Estimates for ideal, clean interfaces

We ran surrogate r2SCAN+rVV10 on P4/mmm CuAu(001) on F-43m niobium iron antimonide (100) (remark: this method failed a lab check: work of separation) and found that its work of separation (WoS) is 2.93 J/m^2.